Estimated by a model fitted to DFT

1. wurtzite AlN, Sn on Al's site next to a vacancy of N: ML-HSE06 complex binding energy, Sn_Al(-1) + v_N(0) → Sn_Al–v_N(-1) 2.95 eV
2. wurtzite ZnO [P63mc], complex of a sodium atom occupying a zinc site and interstitial nickel: ML-estimated HSE06 binding energy of the pair in charge state 0 0.88 eV
3. monoclinic ZrO2, Zr_O substitution beside Ta in place of one Zr atom: ML-predicted HSE06 binding energy (attraction positive) for Ta_Zr(+1) + Zr_O(-1) → Ta_Zr–Zr_O(0) 1.19 eV
4. monoclinic HfO2, Cu_Hf-Se_O pair: surrogate HSE06 neutral binding energy 3.78 eV
5. zinc-blende GaAs, Nb_Ga-Fe_i complex: surrogate HSE06 binding energy with pair and constituents neutral 0.36 eV
6. bixbyite In2O3, 1NN complex of substitutional La on the In site with Hf substituting for In: ML-estimated HSE06 binding energy (positive if they attract) (between neutral defects) 0.12 eV
7. β-Ga2O3 [C2/m], In-on-Ga substitution paired with substitutional Sc on the Ga site at nearest-neighbour distance: ML-predicted HSE06 stabilization energy of the pair in In_Ga(0) + Sc_Ga(0) → In_Ga–Sc_Ga(0) 0.01 eV
8. orthorhombic Si2N2O, Cl_O-N_O pair: estimated HSE06 binding energy of the 0 complex 0.66 eV
9. HfZrO4 [Pc], 1NN complex of a vacant O site with the As-on-Zr substitution, an ordered alloy: ML-estimated HSE06 binding energy (positive if they attract) (As_Zr(+1) + v_O(+2) → As_Zr–v_O(+3)) 0.6 eV
10. MgO [Fm-3m], Te in place of one O atom beside Ba in place of one Mg atom: ML-HSE06 binding energy (positive if they attract) (Ba_Mg(0) + Te_O(0) → Ba_Mg–Te_O(0)) 0.4 eV
11. 4H-SiC, Sb on C's site next to a vacancy of C: ML-HSE06 binding energy, neutral complex from neutral partners 2.86 eV
12. h-BN, Ba occupying one B site and substitutional B on the N site side by side: ML-HSE06 binding energy (positive if they attract) (B_N(-1) + Ba_B(-1) → B_N–Ba_B(-2)) -0.22 eV
13. quartz (SiO2) [P3221], Zr_Si substitutional defect and one Sc atom in place of a host Si atom side by side: ML-estimated HSE06 binding energy, neutral complex from neutral partners 0.32 eV
14. 2H-MoS2, Si_Mo substitutional defect with the In_Mo substitutional defect as its nearest neighbour: ML-predicted HSE06 equilibrium binding energy at the valence band's top 0.33 eV
15. 2H-WSe2, N_Se substitutional defect as a nearest neighbour of one Ga atom in place of a host Se atom: ML-HSE06 pair binding energy at total charge -1 0.38 eV
16. zinc-blende SiGe [F-43m], Mg on Ge's site next to interstitial F, an ordered alloy: ML-estimated HSE06 pair binding energy for a Fermi level at the conduction band's bottom 0.04 eV
17. θ-Al2O3, Si_Al-Zn_Al complex: ML-HSE06 binding energy with the Fermi level at the conduction band's bottom -0.09 eV
18. diamond, one Ni atom in an interstitial position and one Ge atom in place of a host C atom side by side: ML-predicted HSE06 binding energy (positive if they attract) (between neutral defects) 0.24 eV
19. crystalline InGaZnO4, with Ga and Zn ordered in rows, Fe_Zn-V_O pair: ML-predicted HSE06 neutral-state association energy 0.19 eV
20. diamond cubic Si [Fd-3m], Au substituting for Si paired with a Cl interstitial: ML-HSE06 equilibrium binding energy at mid-gap 1.14 eV
21. beta-Si3N4, P_Si substitution next to Zr in place of one Si atom: ML-HSE06 pair binding energy (P_Si(-1) + Zr_Si(-2) → P_Si–Zr_Si(-3)) 0.91 eV
22. rutile GeO2 [P42/mnm], Zr_Ge-V_Ge complex: estimated HSE06 binding energy (positive if they attract) (Zr_Ge(0) + v_Ge(-1) → Zr_Ge–v_Ge(-1)) 0.84 eV
23. zircon-type ZrSiO4, Sr substituting for Zr beside As in place of one Si atom: estimated HSE06 binding energy of the pair in charge state -1 0.82 eV
24. rhombohedral LaAlO3, nearest-neighbour configuration of Ca on the La sublattice and the Se_O substitutional defect: ML-HSE06 binding energy for Ca_La(-1) + Se_O(+2) → Ca_La–Se_O(+1) 0.74 eV
25. wurtzite GaN [P63mc], Y occupying one Ga site and the Sb_Ga substitutional defect on neighbouring sites: ML-predicted HSE06 binding energy (positive if they attract) (Sb_Ga(+2) + Y_Ga(0) → Sb_Ga–Y_Ga(+2)) 0.02 eV